{"formula": "tetragonal Ag2PtF6", "sg": "No. 136", "case": "V_{F}⁰, μ_F at the F-rich limit", "xc": "ML-r²SCAN", "change in net magnetisation [μ_B]": 0.93}
{"formula": "Zr5Ni5O14", "sg": "C2/m", "case": "neutral O vacancy, O-rich", "xc": "ML-r²SCAN+U", "change in net magnetisation [μ_B]": 0.00}
{"formula": "MnNi2O4", "sg": "I41/a", "case": "neutral Mn vacancy, Mn-rich", "xc": "ML-r²SCAN+U", "change in net magnetisation [μ_B]": -4.38}
{"formula": "triclinic Ta2VP3O15", "sg": "No. 2", "case": "v_{Ta}⁰, μ_Ta at the Ta-rich limit", "xc": "ML-r²SCAN", "change in net magnetisation [μ_B]": 1.15}
{"formula": "monoclinic Hf2NiP", "sg": "No. 11", "case": "V_{Ni}⁰, μ_Ni at the Ni-rich limit", "xc": "ML-r²SCAN", "change in net magnetisation [μ_B]": 0.00}
{"formula": "hexagonal Co3Sb6As3C8", "sg": "No. 194", "case": "V_{C}⁰, μ_C at the C-rich limit", "xc": "ML-r²SCAN", "change in net magnetisation [μ_B]": 0.01}
{"formula": "orthorhombic Pd2Ge", "sg": "No. 58", "case": "V_{Pd}⁰, μ_Pd at the Pd-rich limit", "xc": "ML-r²SCAN", "change in net magnetisation [μ_B]": 0.00}
{"formula": "monoclinic K2Se2O7", "sg": "No. 15", "case": "V_{K}⁰, μ_K at the K-rich limit", "xc": "ML-r²SCAN", "change in net magnetisation [μ_B]": 1.03}
{"formula": "double perovskite strontium yttrium ruthenate", "case": "V_{Sr}⁰, μ_Sr at the Sr-rich limit", "xc": "ML-r²SCAN", "change in net magnetisation [μ_B]": 0.34}
{"formula": "ZrZn12", "sg": "I4/mmm", "case": "neutral Zn vacancy, Zn-rich", "xc": "ML-r²SCAN", "change in net magnetisation [μ_B]": 0.00}
{"formula": "trigonal thorium disulfide", "sg": "No. 164", "case": "V_{Th}⁰, μ_Th at the Th-rich limit", "xc": "ML-r²SCAN+rVV10", "change in net magnetisation [μ_B]": 0.49}
{"formula": "cubic TiPt3", "sg": "No. 221", "case": "V_{Ti}⁰, μ_Ti at the Ti-rich limit", "xc": "ML-r²SCAN", "change in net magnetisation [μ_B]": 0.00}